Predictions of a model fitted to DFT for materials that may not exist (not simulated directly)

AlN(10-10) (P6_3mc) deposited on InGaP2(001) (P-4m2) [zincblende (100)] was studied in ML-r2SCAN+rVV10 with HSE06 band edges, where its ΔE_c (AlN relative to InGaP2) equals 2.03 eV. Sr3UO6 (P21/c) (at 300 K) was studied in ML-r2SCAN+U, where its median free path of the heat carriers equals 15.0 nm. Within ML-r2SCAN+U, Ba2 Ga1 O6 V1 (I4/mmm) is found to have an estimated direct band gap deformation potential ∂E_g,dir/∂ln V of -0.93 eV. La3 Sb1 Sc1 (I-4) was studied in ML-r2SCAN+rVV10, where its vib. free energy (298 K) equals -63 meV/atom. Within ML-r2SCAN+rVV10, MgIn2Te2Se2 (P1) (at 300 K) is found to have a 90% quantile of the κ_L-weighted phonon frequency distribution of 57.8 1/cm. As1 Bi1 Ca2 Cd1 (Cmc2_1) was studied in ML-HSE06, where its estimated SOC-corrected minimum direct gap equals 0.48 eV. Within ML-r²SCAN, Y3V2Ge4Bi3O22 (Pbca) is found to have a ρ_calc of 5.92 g/cm³. A neutral vacancy on the oxygen sublattice in C2 Cs1 O6 Sc1 (C2/c) was studied in ML-HSE06, where its total magnetic moment change ΔM upon vacancy formation equals 0.005 μ_B.